Output of a DFT surrogate for materials that may not exist (not calculations):

ML-BEEF-vdW, on RPBE's structures run on (210)-oriented Co2AlSi3 surface (Pn-3m) finished: adsorption energy of O by BEEF-vdW = -0.95 eV
ML-r2SCAN run on Pt5SnSi (P4/mmm), (112) surface finished: adsorption energy of N by r2SCAN = 0.25 eV
ML-RPBE run on (110)-oriented HfNb surface (Pm-3m) finished: adsorption energy of H by RPBE = -0.87 eV
ML-r2SCAN run on (001)-oriented Au2Al2Bi surface (I4/mmm) finished: adsorption energy of F by r2SCAN = -0.75 eV
ML-RPBE run on (01-12)-oriented ScRhO2 surface (R-3m) finished: adsorption energy of H by RPBE = -0.09 eV
ML-r2SCAN run on Pb3SbTe2 (I4/mmm), (001) surface finished: adsorption energy of C by r2SCAN = 4.68 eV
ML-RPBE run on Hf2CO6 (P21/c), (100) surface finished: adsorption energy of H by RPBE = 1.38 eV
ML-RPBE run on (101)-oriented Sc3AsTe3 surface (P2_1/m) finished: adsorption energy of N by RPBE = 0.78 eV
ML-BEEF-vdW, on RPBE's structures run on (010)-oriented Fe13Sn2 surface (P-1) finished: adsorption energy of O by BEEF-vdW = -0.83 eV
an ML model of the study of adsorption in HSE06+D4 (starting from r2SCAN's structures) run on (101)-oriented Zr4N5 surface (I4/m) finished: adsorption energy of O by HSE06+D4 = -0.59 eV
ML-RPBE run on (211)-oriented Mg2FeCu5B2 surface (P4/mbm) finished: adsorption energy of O by RPBE = -1.17 eV
an ML model of the study of adsorption in HSE06 (starting from r2SCAN's structures) run on (0001)-oriented ordered NbSn0.125Si0.875As surface (P-3m1) finished: adsorption energy of H by HSE06 = -0.10 eV
ML-RPBE run on (112)-oriented La2Pd3Ga2 surface (Cmcm) finished: adsorption energy of H by RPBE = -0.31 eV
ML-r2SCAN run on (010)-oriented La2PtZn3 surface (Pmm2) finished: adsorption energy of CH3 by r2SCAN = 0.22 eV
an ML model of the study of adsorption in HSE06 (starting from r2SCAN's structures) run on (0001)-oriented Y2MgNi9 surface (R3m) finished: adsorption energy of H by HSE06 = -0.90 eV
ML-RPBE run on (11-21)-oriented Ti2Sn surface (P-62m) finished: adsorption energy of N by RPBE = -2.94 eV
ML-r2SCAN run on (10-10)-oriented ZnNb4S8 surface (P6_3/mmc) finished: adsorption energy of O by r2SCAN = -1.42 eV
an ML model of the study of adsorption in HSE06 (starting from r2SCAN's structures) run on (10-2)-oriented LaMoAsO6 surface (P2_1) finished: adsorption energy of OH by HSE06 = 1.73 eV
ML-RPBE run on (20-21)-oriented Mg7Al2 surface (P-31m) finished: adsorption energy of H by RPBE = -0.09 eV
ML-r2SCAN run on (102)-oriented Ag3AsSe4 surface (I-42m) finished: adsorption energy of H by r2SCAN = 0.03 eV
ML-BEEF-vdW, on RPBE's structures run on (0001)-oriented Nb4TaS8 surface (P6_3/mmc) finished: adsorption energy of H by BEEF-vdW = -0.48 eV
ML-r2SCAN run on La3Al7Zn2Ag6 (P21/m), (001) surface finished: adsorption energy of F by r2SCAN = -2.14 eV
ML-RPBE run on (001)-oriented Mn3ON3 surface (I-4) finished: adsorption energy of CO by RPBE = -0.53 eV
ML-RPBE run on (110)-oriented NaGa4SiP3 surface (Cm) finished: adsorption energy of CH3 by RPBE = 0.58 eV
an ML model of the study of adsorption in HSE06 (starting from r2SCAN's structures) run on CsSi (I41/acd), (101) surface finished: adsorption energy of CO by HSE06 = -0.48 eV
an ML model of the study of adsorption in HSE06 (starting from r2SCAN's structures) run on (100)-oriented Li2SmSbPdRh4 surface (P-4m2) finished: adsorption energy of S by HSE06 = -2.59 eV
an ML model of the study of adsorption in HSE06 (starting from r2SCAN's structures) run on (110)-oriented MgCN2 surface (I-42d) finished: adsorption energy of H by HSE06 = 1.48 eV
ML-r2SCAN run on TaW2C2N (Amm2), (010) surface finished: adsorption energy of N by r2SCAN = -1.64 eV
an ML model of the study of adsorption in HSE06+D4 (starting from r2SCAN's structures) run on (001)-oriented In36GaRu35O surface (Cm) finished: adsorption energy of H by HSE06+D4 = -0.64 eV
an ML model of the study of adsorption in HSE06 (starting from r2SCAN's structures) run on (01-18)-oriented Bi4MgTe7 surface (P-3m1) finished: adsorption energy of H by HSE06 = 0.51 eV
ML-r2SCAN run on (112)-oriented TbMn4Al8 surface (I4/mmm) finished: adsorption energy of CO by r2SCAN = -1.73 eV
ML-RPBE run on CaHo2HfIn9C8 (Cmcm), (131) surface finished: adsorption energy of N by RPBE = -0.04 eV